Estimates for ideal, clean interfaces

* hexagonal PdTe (10-10)/tetragonal Sn (110) stack: ML-r2SCAN+rVV10 ideal work of separation 1.12 J/m2
* monoclinic AlNbO4 (001)/hexagonal WS2 (0001) stack: ML-r2SCAN+rVV10 ideal work of separation 0.34 J/m2
* cubic HgF2 (111)/cubic RaF2 (111) stack: ML-r2SCAN+rVV10 ideal work of separation 2.78 J/m2
* cubic GaP (110)/orthorhombic LaGaO3 (100) stack: ML-r2SCAN+rVV10 ideal work of separation 1.55 J/m2